formula, symmetry, functional, elastic constant (C11) [GPa]
KMgBr₃, "Pnma, No. 62", ML-r2SCAN, 40